# Properties predicted by machine learning for possibly hypothetical materials

| compound | symmetry | system | theory | remark | result |
|---|---|---|---|---|---|
| LaAl$_2$(101) surface | Imma, no. 74 | - | ML-r2SCAN | - | hydrogen adsorption energy calculated with the r²SCAN functional -0.68 eV |
| KFe$_6$Ge$_2$ | P4/mmm, no. 123 | - | ML-r2SCAN | - | bulk modulus B$_0$ 61 GPa |
| Li$_2$Ni$_3$F$_8$ | C2/m, no. 12 | - | ML-r2SCAN | - | bulk modulus B$_0$ 67 GPa |
| AgBe₂AlS₄ | Pc, monoclinic | interstitial Ag | ML-HSE06 | further charges may be stable | trap level E$_t$ − E$_v$ (+/0) 3.37 eV |
| AgCaNbO4 | Pnma | - | ML-r2SCAN | - | optical permittivity ε$_{opt}$ 3.99 |
| Ca$_2$InIrO$_6$ | C2/c, no. 15 | - | ML-HSE06 | - | predicted energy band gap 1.53 eV |
| Mn$_2$Pd$_5$Ge | Pbam, no. 55 | - | ML-r2SCAN | - | G-modulus 57 GPa |
| CICl$_3$(112) surface | Cmce, no. 64 | - | ML-r2SCAN+rVV10 | - | surface energy σ 0.11 J/m² |
| Ba$_3$LaSc$_2$Al$_3$Si$_3$O$_{18}$ | P2$_1$/m, no. 11 | - | ML-HSE06 | - | optical permittivity ε$_{opt}$ 3.14 |
| I$\bar{4}$2d CuGaSe$_2$(101)/P6$_3$/mmc MoTe$_2$(0001) heterojunction | - | - | ML-r2SCAN+rVV10 with HSE06 band edges | - | valence-band edge of the film above that of the substrate -0.20 eV |
| BaCa$_2$MgNi | P$\bar{3}$m1, no. 164 | - | ML-r2SCAN | - | predicted energy band gap 0.00 eV |
| Fm-3m KCl(110) on I4/m Ga2Te5(100) | - | - | ML-r2SCAN+rVV10 | this method failed a lab check | ideal work of separation 0.18 J/m² |